A fitted model's guesses for real and hypothetical materials (not simulated directly)

ML-hybrid DFT (HSE06) predicts that Mo on Ti's site in CaTiSiO5 in C2/c (remark: further charges may be stable) has a (+/0) defect level above the top of the valence band of 3.33 eV.
ML-HSE06+SOC predicts that the InAs/In0.125Al0.875As0.3125Sb0.6875 heterojunction grown on GaSb(001) (remark: this method failed a lab check) has a valence-band offset (InAs minus In0.125Al0.875As0.3125Sb0.6875) of -0.12 eV.
ML-r2SCAN+rVV10 gives ML ZrNCl supported on ZrSiSe a W_ad (unrelaxed) of 0.23 J/m^2.
ML-r2SCAN+rVV10 with HSE06 band edges gives ML BiOCl supported on Mo(110) (remark: this method failed a lab check) an electron barrier height of -0.43 eV.
ML-DFT (r2SCAN) predicts that melt-quenched amorphous (HfO2)0.63(BaO)0.22(ZrO2)0.15 (remark: a learned potential made the glass) has a static dielectric constant ε_0 of 17.5.
ML-DFT (r2SCAN) predicts that amorphous Sn78In12Al10 oxide (remark: a learned potential made the glass) has a static dielectric constant ε_0 of 14.4.
ML-r2SCAN+rVV10 gives ML GaSe supported on Cd(0001) a W_ad (unrelaxed) of 0.34 J/m^2.
ML-r2SCAN+rVV10 with HSE06 band edges gives I4/m Nb5Te4(110) on Cmcm BaCu4S3(010), fit 2 (remark: this method failed a lab check) an electron barrier height of 0.25 eV.